A fitted model's guesses for possibly hypothetical materials (not simulated directly):

According to ML-r2SCAN+rVV10 with HSE06 band edges, Pn-3m SiZr2N4(100) contacted by Fm-3m InTe(100) (remark: this method failed a lab check) has an electron Schottky barrier of 0.4 eV.
At the ML-r2SCAN+rVV10 with HSE06 band edges level, P212121 BeO2H2(011)/F-43m BP(110) shows a valence-band edge of the film above that of the substrate of -3.8 eV.
At the ML-DFT-r2SCAN level, Co3SiO5 (P21/c) shows an estimated band gap of 1.0 eV.
At the ML-r2SCAN+rVV10 level, the (0 0 1) surface plane of AgIrF4 (P4/nmm, no. 129) shows a γ_surf of 0.5 J m-2.